Surrogate-model predictions

1. monoclinic ZrO2 in P2_1/c, I substituting for O neighboring the Mn interstitial: surrogate DFT-HSE06 E_bind (isolated defects minus complex) for I_O^+ + Mn_i^+ -> (I_O-Mn_i)^2+ 0.11 eV
2. wurtzite GaN in P6_3mc, As substituting for Ga neighboring As substituting for Ga: surrogate DFT-HSE06 E_bind (isolated defects minus complex) for As_Ga^0 + As_Ga^0 -> (As_Ga-As_Ga)^0 0.59 eV
3. cubic Sc2O3, Cu interstitial neighboring the F interstitial: ML-estimated DFT-HSE06 (remark: shallow levels aren't counted) transition level (0/2−) above Ev 5.28 eV
4. monoclinic HfO2 in P2_1/c, Sn substituting for Hf neighboring the Ni interstitial: estimated DFT-HSE06 (remark: shallow levels aren't counted) triple donor level (3+/2+) above Ev 1 eV